All values below are estimates from a machine-learned model of what the named method would give, not calculations or measurements. Some random noise has been added.

The surrogate r2SCAN prediction for the best-site segregation energy (interface minus semiconductor interior) of an extra ruthenium atom between lattice sites at the plane of contact between SiO1.22N0.52 and Si(100) (remark: an idealized interface; a learned potential made the glass) is -0.7 eV.
Within the surrogate HSE06 approximation, the binding energy of the complex for neutral defects (positive if bound) for P on Sb's site next to Ru on Ga's site in zinc-blende GaSb (F-43m) takes the value about 0.7 eV.
When the Cu–Mn complex (Cu_i–Mn_i) in ceria (cerium(IV) oxide) (Fm-3m, No. 225) is treated with surrogate HSE06, the binding energy (positive if they attract) (between neutral defects) is about 0.96 eV.
The surrogate HSE06 number for the E$_{b}$ (positive if bound) for neutral pair from neutral constituents of O on Si's site next to interstitial W in diamond cubic Si (Fd-3m) is about 2.2 eV.
Checked the surrogate HSE06 association energy for neutral pair from neutral constituents (positive = bound) for interstitial Ag next to interstitial Hf in beta-Si3N4 (P63/m) and got 0.78 eV.
